Estimated by a model fitted to DFT

Task: estimate the surrogate r2SCAN+rVV10 result for Mn2Au (001) deposited on SrCaGe (001) (remark: this method failed a lab check: work of separation).
Answer: work of interfacial separation 1.58 J/m^2

Q: What does surrogate r2SCAN+rVV10 give for NbGa3 (001) deposited on orthorhombic CaSnO3 (100) (remark: this method failed a lab check: work of separation)?
A: The work of interfacial separation is 1.81 J/m^2.

Task: estimate the surrogate r2SCAN+rVV10 result for Mo2N (100) deposited on Cu2MgSiSe4 (010) (remark: this method failed a lab check: work of separation).
Answer: work of interfacial separation 1.35 J/m^2

Task: estimate the surrogate r2SCAN+rVV10 result for TbZn (100) deposited on Pt2Te3 (0001).
Answer: work of interfacial separation 2.1 J/m^2

Task: estimate the surrogate r2SCAN+rVV10 result for Ta (100) deposited on TmMg (100).
Answer: work of interfacial separation 3.02 J/m^2

Q: What does surrogate r2SCAN+rVV10 give for Cr (110)/Y-terminated YB2 (11−21) (aluminium diboride structure) (remark: this method has passed no lab check, and failed one on pairs that react)?
A: The work of separation (WoS) is 2.36 J/m^2.

Q: What does surrogate r2SCAN+rVV10 give for HfS2 (0001) deposited on NaN3 (11-20)?
A: The work of interfacial separation is 0.27 J/m^2.

Q: What does surrogate r2SCAN+rVV10 give for TmAu (110) deposited on Co2Si (101)?
A: The work of interfacial separation is 3.38 J/m^2.

Task: estimate the surrogate r2SCAN+rVV10 result for Al (001)/NbC (001) (rock salt structure) (remark: this method has passed no lab check, and failed one on pairs that react).
Answer: work of separation (WoS) 1.7 J/m^2

Q: What does surrogate r2SCAN+rVV10 give for ScPt (111) deposited on V3S (110)?
A: The work of interfacial separation is 2.66 J/m^2.

Task: estimate the surrogate r2SCAN+rVV10 result for K (110)/Nb-terminated Nb2AlC (0001) (211 MAX structure) (remark: this method has passed no lab check, and failed one on pairs that react).
Answer: work of separation (WoS) 1.01 J/m^2

Task: estimate the surrogate r2SCAN+rVV10 result for InSb (110) deposited on SrCN2 (01-12).
Answer: work of interfacial separation 0.34 J/m^2

Task: estimate the surrogate r2SCAN+rVV10 result for CdCl2 (0001) deposited on AlP (111)A.
Answer: work of interfacial separation 0.4 J/m^2

Task: estimate the surrogate r2SCAN+rVV10 result for Cmcm V2B3(010) on R-3 CaMgC2O6(21-34) (remark: this method failed a lab check: work of separation).
Answer: work of interfacial separation 1.24 J/m^2

Task: estimate the surrogate r2SCAN+rVV10 result for ScNi2 (111) deposited on BaAg5 (0001).
Answer: work of interfacial separation 2.62 J/m^2

Task: estimate the surrogate r2SCAN+rVV10 result for Ti5Si3 (10-11) deposited on Ge2Sb2Te5 (0001) (remark: this method failed a lab check: work of separation).
Answer: work of interfacial separation 2.16 J/m^2